Rough figures, taken from calculations and perturbed at random

monoclinic ZrO2, hafnium-vacancy pair (Hf_Zr–v_O) by approximate HSE06 hybrid DFT => ε(2+/+) − E_v 4.11 eV
alpha-quartz SiO2 (P3221), C on O's site next to C on O's site by approximate HSE06 hybrid DFT => ε(0/-) − E_v 6.14 eV
cubic CaF2, sodium-vacancy pair (Na_Ca–v_F) by approximate HSE06 hybrid DFT => ε(0/-) − E_v 8.51 eV
monoclinic Ga2O3, carbon-iron pair (C_O–Fe_Ga) by approximate HSE06 hybrid DFT (remark: the host may rearrange around C_O–Fe_Ga(+6); C_O–Fe_Ga(+6) may not be converged; the host may rearrange around C_O–Fe_Ga(+5); C_O–Fe_Ga(+5) may not be converged) => ε(6+/5+) − E_v 1.65 eV
Si2N2O (Cmc21), N on O's site next to O on N's site by approximate HSE06 hybrid DFT => ε(0/2-) − E_v 4.61 eV
wurtzite AlN, yttrium-vacancy pair (Y_Al–v_Al) by approximate HSE06 hybrid DFT (remark: Y_Al–v_Al can rearrange into a lower defect) => ε(2-/3-) − E_v 3.09 eV
zinc-blende CdTe (F-43m), vacancy of Te next to a vacancy of Te by approximate HSE06 hybrid DFT => ε(2+/0) − E_v 1.37 eV
wurtzite GaN, sulfur-vacancy pair (S_N–v_Ga) by approximate HSE06 hybrid DFT (remark: S_N–v_Ga can rearrange into a lower defect) => ε(+/0) − E_v 1.26 eV
sphalerite (ZnS), vacancy-vacancy pair (v_Zn–v_Zn) by approximate HSE06 hybrid DFT (remark: v_Zn–v_Zn(0) can rearrange into a lower defect; v_Zn–v_Zn can rearrange into a lower defect) => ε(0/2-) − E_v 0.49 eV
monoclinic HfO2 (P21/c), Y on Hf's site next to a vacancy of O by approximate HSE06 hybrid DFT => ε(+/0) − E_v 3.47 eV
wurtzite ZnO (P63mc, no. 186), vacancy-vacancy pair (v_O–v_Zn) by approximate HSE06 hybrid DFT => ε(2+/+) − E_v -0.58 eV
HfZrO4 (Pc, no. 7), magnesium-tungsten pair (Mg_Hf–W_Hf), chemically ordered alloy by approximate HSE06 hybrid DFT => ε(-/2-) − E_v 3.23 eV